Q: What does ML-r2SCAN+rVV10 give for Ba20Po2Te3Se15 (R3) (T = 300 K)?
A: The percentage share of four-phonon interactions in the scattering of heat-conducting phonons is 8.